Estimates, from a fitted model

# ML-estimated H_V [HV]; ML-estimated bulk modulus B [GPa]; ML-estimated volume per atom V₀ [Å³]
Lu3Fe5O12 | 1200 163 11.62
GdIr0.37Mn2.63 | 497 84 17.16
Rh0.978Ru0.026Pd0.0006Pt0.0054Ni0.006As | 743 171 15.25
S1 Sc1 Ti2 | 527 108 17.02
Zr0.9Se0.1B2 | 2080 221 10.29
Fe4.02Nb0.9O0.432Ti0.648 | 1183 199 12.47
Mo0.5W0.5N0.94 (Pm-3m) | 1715 352 10.21
Hf1 N5 Ta1 Ti1 V1 Zr1 | 1836 270 10.69